tetragonal Si₂CdO₄ in I4₁/amd, (001) facet / ML-r2SCAN meta-GGA / r²SCAN adsorption energy of CO -0.5 eV
cubic Ti₃W₁₃ in Pm-3m, (211) facet / ML-r2SCAN meta-GGA / r²SCAN adsorption energy of NH₃ -1.3 eV
ScMg7N2 in P-3m1, (0001) surface / ML-RPBE / RPBE adsorption energy of H -0.1 eV
cubic MnMg₃ in Pm-3m, (110) facet / an ML model of the study of adsorption in HSE06+D4 (starting from r2SCAN's structures) / HSE06-D4 adsorption energy of NH₃ -0.8 eV
HfTh3CB3 in Pm-3m, (110) surface / ML-RPBE / E_ads of COOH (RPBE) -2.2 eV
cubic Mn₂FeGe in Fm-3m, (100) facet / ML-RPBE / RPBE adsorption energy of N -1.0 eV
orthorhombic Sc₂YAs in Cmcm, (010) facet / an ML model of the study of adsorption in HSE06+D4 (starting from r2SCAN's structures) / ΔE_ads of O (HSE06-D4) -3.4 eV
trigonal ordered Hf₀.₅Ti₀.₅P in P-3m1, (01-11) facet / an ML model of the study of adsorption in HSE06 (starting from r2SCAN's structures) / adsorption energy E_ads of OH calculated with the HSE06 hybrid functional -2.0 eV
U2ScCo9 in P4/mmm, (100) surface / ML-RPBE / RPBE adsorption energy of H -0.7 eV
orthorhombic Yb₂ZrTl₂Ir₂ in Pnma, (013) facet / an ML model of the study of adsorption in HSE06 (starting from r2SCAN's structures) / adsorption energy E_ads of CO calculated with the HSE06 hybrid functional -2.1 eV
Ag3Ir3S8 in R-3m, (10-17) surface / an ML model of the study of adsorption in HSE06+D4 (starting from r2SCAN's structures) / HSE06-D4 adsorption energy of OH 0.2 eV
Al13VTc7Bi14Ru7 in Pnma, (100) surface / ML-RPBE / RPBE adsorption energy of S -1.1 eV
tetragonal Ta₅AlB₂ in I4/mcm, (001) facet / ML-r2SCAN meta-GGA / meta-GGA (r2SCAN) adsorption energy for *H -1.2 eV
orthorhombic LaPdSn₂ in Cmcm, (010) facet / ML-RPBE / RPBE adsorption energy of H 0.1 eV
trigonal Nb₂C in P-31m, (0001) facet / ML-r2SCAN meta-GGA / r²SCAN adsorption energy of OH -2.3 eV
monoclinic Ho₂Li₅B₄ in C2/m, (001) facet / ML-RPBE / RPBE adsorption energy of C 2.8 eV
monoclinic VCrSi₄ in P2, (100) facet / ML-RPBE / E_ads of OH (RPBE) -0.7 eV
Mo2MnB2 in Pnnm, (221) surface / ML-r2SCAN meta-GGA / meta-GGA (r2SCAN) adsorption energy for *O -1.6 eV
Ga4As3P in P-43m, (110) surface / ML-RPBE / RPBE adsorption energy of N 1.3 eV
orthorhombic TaGa in Pnma, (210) facet / ML-r2SCAN meta-GGA / r²SCAN adsorption energy of CO -1.8 eV
MoCr2PtN in P4/mmm, (111) surface / an ML model of the study of adsorption in HSE06 (starting from r2SCAN's structures) / adsorption energy E_ads of CO calculated with the HSE06 hybrid functional -2.1 eV
tetragonal CaMg₄Cd₂ in P4₂/mnm, (311) facet / ML-r2SCAN meta-GGA / meta-GGA (r2SCAN) adsorption energy for *F -2.7 eV
hexagonal AgGaO₂ in P6₃/mmc, (10-10) facet / ML-RPBE / RPBE adsorption energy of N 3.4 eV
cubic MnGaCo₂Ge₂ in Pm-3m, (110) facet / ML-RPBE / RPBE adsorption energy of H -0.2 eV